monoclinic Ga2Lu2PdTiZn in C2 was studied in ML-r2SCAN meta-GGA, where its formation energy equals -0.7 eV per atom. Within ML-r2SCAN+rVV10 with HSE06 band edges, an As vacancy in monoclinic As32Be16NiSi16 in P2 (remark: further charges may be stable) is found to have a transition level above valence band (+1/0) of 0.4 eV. The (110) surface of LaSc2Co in P4/mmm was studied in ML-r2SCAN meta-GGA, where its adsorption energy of OH by r2SCAN equals -2.5 eV. Within ML-r2SCAN+rVV10, bilayer Ac2Se3 (remark: this method failed a lab check) is found to have a work of separation of 0.31 J/m². Within ML-r2SCAN+rVV10, monoclinic SbScSe in Pm is found to have an estimated band gap of 0.0 eV. Within ML-r2SCAN+rVV10 with HSE06 band edges, Pt3Sn (111)/single-layer α-In2Se3 (tetrahedral In down) (remark: this method failed a lab check) is found to have an electron barrier of 0.7 eV. Within ML-r2SCAN meta-GGA, In3GaSn2 in Cmmm is found to have a shear modulus of 6 GPa. Within ML-r2SCAN meta-GGA, triclinic B2BaK4N4 in P-1 is found to have a hole mass of 6 m_e. W on the Ta site in monoclinic Ca4O9Ta2 in P21/c was studied in ML-r2SCAN with HSE06 band edges (remark: further charges may be stable), where its transition level above valence band (0/-1) equals 4.6 eV. Within ML-r2SCAN meta-GGA, Sn and Mg on each other's sites in Cu2MgSnS4 in Pmn21 (charge: 0) is found to have an energy to exchange two nearby atoms of 1.2 eV. Within ML-r2SCAN meta-GGA, a WP2 contact on ZnS (110) is found to have an interface energy of 1.7 J/m². Within ML-DD-RSH-CAM, Zr on the Sc site in orthorhombic O4SbSc in Cmce (remark: further charges may be stable) is found to have a transition level above valence band (+1/0) of 5.0 eV. Within ML-r2SCAN+rVV10, trigonal GaKOSe in P3m1 is found to have a hole mass of 1.1 m_e. Within ML-r2SCAN meta-GGA, the (100) surface of triclinic CuF6Hf in P-1 (from the bulk band edges) is found to have an ionization potential of 8.0 eV. Ru (10-11)/single-layer InSe was studied in ML-r2SCAN+rVV10, where its unrelaxed work of separation equals 3.6 J/m². Al (110)/single-layer MoSSe (S side down) was studied in ML-r2SCAN+rVV10, where its unrelaxed work of separation equals 0.8 J/m². Within ML-r2SCAN+rVV10, LiH2SCl in Pmma is found to have a formation energy of -0.9 eV per atom. Within ML-r2SCAN+rVV10, CuCrAs2S6 in P21/c is found to have a hole mass of 2.1 m_e. trigonal Co6Mg6Mn3Nb3Zn2 in P-3 was studied in ML-r2SCAN meta-GGA, where its estimated band gap equals 0.0 eV. Within ML-r2SCAN+rVV10, the CoAl (110)/Si3N4 (10−10) (β-silicon nitride type) interface (remark: this method failed a lab check) is found to have a work of separation of 2.4 J/m². Within ML-r2SCAN+rVV10, bilayer TcO3F (remark: this method failed a lab check) is found to have a work of separation of 0.28 J/m². Within ML-r2SCAN meta-GGA, a Ta3Sb contact on Ge (111) is found to have an interface energy of 0.9 J/m². BaTi0.75Sn0.25O3/NaTaO3, pseudomorphic on KNbO3(001) was studied in an ML model of a dielectric-dependent hybrid + SOC (remark: this method failed a lab check), where its hole barrier from the first layer into the second equals 0.1 eV. O migration by the vacancy mechanism in Y6InBiO12 in P-1 (charge: -2, path: the easiest) was studied in ML-r2SCAN on a learned potential's paths, where its migration barrier equals 1.0 eV. Within ML-r2SCAN meta-GGA, the (001) surface of orthorhombic O6RbTaU in Imma (from the bulk band edges) is found to have an ionization potential of 5.6 eV. Within ML-r2SCAN meta-GGA, melt-quenched amorphous Ge0.33Sb0.36Se0.31 (remark: a learned potential made the glass) is found to have a static dielectric constant of 29. Within ML-r2SCAN meta-GGA, the (001) surface of orthorhombic La2NbSn in Cmcm is found to have a surface energy of 0.9 J/m². Within ML-r2SCAN with HSE06's shift, melt-quenched amorphous Al0.31Te0.69 (remark: a learned potential made the glass; this method failed a lab check) is found to have an estimated Tauc gap of 1.1 eV. Within ML-r2SCAN with HSE06 band edges, a Sc5Si3 contact on α-Ga2O3 (11-20) (remark: this method failed a lab check) is found to have an electron barrier of 0.3 eV. Within ML-r2SCAN+rVV10, monolayer WS2 on Ag(110) is found to have a unrelaxed work of separation of 0.7 J/m². BaSn0.25Ti0.75O3/LaAl0.5Y0.5O3 on SrZrO3(001) was studied in an ML model of a dielectric-dependent hybrid + SOC (remark: this method failed a lab check), where its hole barrier from the first layer into the second equals 0.1 eV. Within ML-HSE06 + SOC, Si0.5Ge0.5/InAs0.9375P0.0625 on Si0.75Ge0.25(001) (remark: this method failed a lab check) is found to have a hole barrier from the first layer into the second of -0.3 eV.